# Machine-learning estimates for possibly hypothetical materials (not simulated directly)

[ML-r2SCAN+rVV10] amorphous Ge32Sb35Te33 (remark: a learned potential made the glass): density = 5.76 g/cm³